Estimates, from a fitted model

For each compound: ML-estimated fundamental gap [electronvolts]; ML-estimated volume per atom [Å³]
SeO: 3.07 18.76
VBiS2O8: 2.27 12.97
Rb1.84K0.16HfO3: 4.77 19.03
LaRbSeS (R-3m, #166): 3.45 31.9
Sn0.29Cu2Si0.71S3: 1.84 18.46
CsGe0.25C0.75N3O6: 3.66 14.26
La0.5Gd0.5FeAsO (P4/nmm, #129): 0.39 17.09
Pb10N3Cl3O13: 3.09 18.80
copper molybdenum selenide (Cu2MoSe4): 1.34 23.3
MnBaO6Si2: 4.53 13.55
cobalt bismuth selenide (CoBiSe): 0.15 19.61
ScAgP1.6As0.4Se6: 1.46 24.3
SrTeMoO6: 3.60 14.84
KAlSnS4: 2.92 27.0
CuGa0.19Al0.81Se2: 2.38 21.6
ScBS3: 2.40 18.99
nickel magnesium molybdenum oxide (Ni1.8Mg0.2Mo3O8): 1.65 10.71
Lu2Ge1.97Sn0.03O7: 5.40 12.64
Ga2SrGeSe6: 2.31 25.8
cadmium vanadium oxide (Cd3V2O8): 3.05 12.93
CeFO: 3.10 15.42
silver potassium palladium oxide (Ag1.13K0.87PdO2): 1.29 16.34
TlLiSnS4: 2.12 24.5
rubidium barium antimonide (RbBaSb): 1.32 44.1